Surrogate-model predictions for known or invented materials (not calculations)

We ran ML-r2SCAN on Ti2Al2NiBi2Pt (P-6m2) and found that its imaginary part of the interband dielectric function at 1 eV is 27.2.

When LiTlCaF6 (P42nm) is calculated with ML-r2SCAN shifted to the HSE06 gap, the c-axis refractive index at 589 nm is 1.54.

When MgZn2Te3 (Cmc2_1) is calculated with ML-r2SCAN+rVV10, the atomic volume is 30.0 Å³/atom.

We ran ML-r2SCAN on Y2Mn3CuGe4 (P-4m2) and found that its Poisson's ratio is 0.248.